# Machine-learning estimates for known or invented materials

When magnesium zinc oxide (Mg2ZnO3) in Cmc21, No. 36 is calculated with ML-r2SCAN, the linear pressure coefficient of Eg is 26 meV/GPa.

When calcium tin oxide (CaSnO3) in Pm-3m, No. 221 is calculated with ML-r2SCAN, the linear pressure coefficient of Eg is 65 meV/GPa.

We ran ML-r²SCAN+rVV10 on Mg(ClO4)2 in R-3 and found that its linear pressure coefficient of Eg is 117 meV/GPa.

We ran ML-r²SCAN+U on copper magnesium cobalt oxide (Cu2MgCoO4) in R3m, No. 160 and found that its linear pressure coefficient of Eg is 4 meV/GPa.

We ran ML-r²SCAN+rVV10 on VZr2Na3Te2Se12 in C2/c, No. 15 and found that its linear pressure coefficient of Eg is -41 meV/GPa.

We ran ML-r2SCAN on Hg2Ge2S5 in P21, No. 4 and found that its linear pressure coefficient of Eg is -34 meV/GPa.

We ran ML-r2SCAN on magnesium gold gallium sulfide (Mg2AuGaS4) in I-42m, No. 121 and found that its linear pressure coefficient of Eg is 63 meV/GPa.

When barium calcium zinc fluoride (BaCa2ZnF8) in P-1, No. 2 is calculated with ML-r2SCAN, the linear pressure coefficient of Eg is 37 meV/GPa.

When Be4Ca8Te2P6S in P63/m, No. 176 is calculated with ML-r²SCAN+rVV10, the linear pressure coefficient of Eg is -34 meV/GPa.

We ran ML-r2SCAN on magnesium zinc oxide (Mg4Zn7O11) in Cc, No. 9 and found that its linear pressure coefficient of Eg is 16 meV/GPa.

We ran ML-r2SCAN on lithium vanadium phosphide (Li7VP4) in P42/nmc, No. 137 and found that its linear pressure coefficient of Eg is -5 meV/GPa.

When bismuth fluoride (BiF3) in R-3c, No. 167 is calculated with ML-r2SCAN, the linear pressure coefficient of Eg is -18 meV/GPa.

When thallium palladium oxide (Tl6Pd2O7) in P-3, No. 147 is calculated with ML-r2SCAN, the linear pressure coefficient of Eg is -90 meV/GPa.

We ran ML-r²SCAN+U on barium palladium oxide (Ba2Pd3O8) in Cc, No. 9 and found that its linear pressure coefficient of Eg is 4 meV/GPa.

We ran ML-r²SCAN+rVV10 on GeH3I in P21/c, No. 14 and found that its linear pressure coefficient of Eg is -139 meV/GPa.

We ran ML-r2SCAN on gadolinium tungsten oxide (Gd2WO5) in P4/n, No. 85 and found that its linear pressure coefficient of Eg is -4 meV/GPa.

When Co2As2O7 in Cm, No. 8 is calculated with ML-r²SCAN+U, the linear pressure coefficient of Eg is 12 meV/GPa.

We ran ML-r²SCAN+rVV10 on Ag2NaSbS4 in Pmn21 and found that its linear pressure coefficient of Eg is 20 meV/GPa.

We ran ML-r²SCAN+rVV10 on Ca5Te4Se in I4/mmm and found that its linear pressure coefficient of Eg is -63 meV/GPa.

We ran ML-r²SCAN+U on calcium zirconium molybdenum oxide (Ca2ZrMoO6) in P21/c, No. 14 and found that its linear pressure coefficient of Eg is -4 meV/GPa.

When SrSbP2F15 in I-42m, No. 121 is calculated with ML-r²SCAN+rVV10, the linear pressure coefficient of Eg is -33 meV/GPa.

When Bi3HgB8Se24 in P21, No. 4 is calculated with ML-r2SCAN, the linear pressure coefficient of Eg is -61 meV/GPa.

We ran ML-r2SCAN on bismuth zinc gadolinium oxide (Bi2ZnGd2O7) in Pba2, No. 32 and found that its linear pressure coefficient of Eg is -30 meV/GPa.

When In4SIF3 in Pm, No. 6 is calculated with ML-r2SCAN, the linear pressure coefficient of Eg is -148 meV/GPa.